README: all listed values are machine-learned estimates of what the stated method would give and should not be cited as calculations or measurements. Some random noise has been added.

Our ML-DFT-r2SCAN estimate of the relaxed separation work (lower of the values for leaving the impurity on the film or on the substrate) for TiO2-terminated SrTiO3(001) coated with NiAl(110), with 6.6 atoms/nm² of sulfur at the boundary (remark: not checked against measurements) is about 0.2 J/m².
For a system consisting of the Au(001)/LiYF4(112) boundary decorated with 7.1 atoms/nm² of sulfur (remark: this method failed a lab check: a work of adhesion's change between two substrates), the ML-r2SCAN+rVV10 interfacial work of separation (both surfaces relaxed, impurity retained by the one that binds it more strongly) is 0.41 J/m².
For a system consisting of In on Si's site next to Sn on Ge's site in zinc-blende SiGe (F-43m, an ordered alloy), the ML-DFT-HSE06 binding energy E$_b$ (> 0 is attractive) for neutral pair from neutral constituents is about 0.1 eV.
The value we adopt for the ML-DFT-HSE06 binding energy for neutral defects (energy cost of separating the pair) of a Ca atom occupying a Ge lattice site paired with a vanadium atom occupying a Si lattice site in zinc-blende Si0.5Ge0.5 (F-43m, chemically ordered alloy) is 3.05 eV.
